Surrogate-model predictions

estimated r2SCAN+rVV10 predicts that fcc Au(100) with an α-V₃S(110) overlayer has a work of separation of 2.6 J/m². estimated r2SCAN+rVV10 gives CoAl(110) on TiSi2(111) (C49 structure) (remark: this method has passed no lab check, and failed one on pairs that react) a work of separation of 3.1 J/m². estimated r2SCAN+rVV10 predicts that bcc Li(100) with a tetragonal Ta₂Ni(101) overlayer has a work of separation of 2.6 J/m². estimated r2SCAN+rVV10 gives tetragonal BiOF(001) with a monoclinic LuNbO₄(221̄) overlayer a work of separation of 1.1 J/m². estimated r2SCAN+rVV10 predicts that chalcopyrite MgGeP₂(110) with a fluorite-type PrH₂(110) overlayer (remark: this method failed a lab check: work of separation) has a work of separation of 1.8 J/m². estimated r2SCAN+rVV10 predicts that orthorhombic ZnSiN₂(100) with a rhombohedral HgIn(101̄4) overlayer (remark: this method failed a lab check: work of separation) has a work of separation of 1.4 J/m². estimated r2SCAN+rVV10 predicts that tetragonal ZrO₂(101) with a bcc V(111) overlayer (remark: this method failed a lab check: work of separation) has a work of separation of 2.4 J/m². estimated r2SCAN+rVV10 gives pyroxene-type BiGaO₃(001) with a D022 NbGa₃(112) overlayer (remark: this method failed a lab check: work of separation) a work of separation of 1.4 J/m². estimated r2SCAN+rVV10 predicts that P6/mmm YSi2(11-20) on R-3m NaTmS2(0001) (remark: this method failed a lab check: work of separation) has a work of separation of 0.8 J/m². estimated r2SCAN+rVV10 gives fcc Pd(100) with a tetragonal NbPd₃(112) overlayer a work of separation of 4.2 J/m². estimated r2SCAN+rVV10 gives P42/mnm TiO2(100) on R-3m LiRhO2(10-14) a work of separation of 1.1 J/m². estimated r2SCAN+rVV10 gives monoclinic ZnWO₄(010) with a tetragonal CuGaSe₂(101) overlayer a work of separation of 0.4 J/m². estimated r2SCAN+rVV10 gives orthorhombic CaBr₂(010) with a rhombohedral NaTlO₂(101̄4) overlayer a work of separation of 0.4 J/m². estimated r2SCAN+rVV10 gives Zn(0001) on MoC(10−10) (tungsten carbide structure) (remark: this method has passed no lab check, and failed one on pairs that react) a work of separation of 2 J/m². estimated r2SCAN+rVV10 predicts that monoclinic InTaO₄(010) with a monoclinic TaON(100) overlayer has a work of separation of 1.7 J/m². estimated r2SCAN+rVV10 predicts that pyrochlore Gd₂Ti₂O₇(100) with a rock-salt InTe(100) overlayer (remark: this method failed a lab check: work of separation) has a work of separation of 0.5 J/m².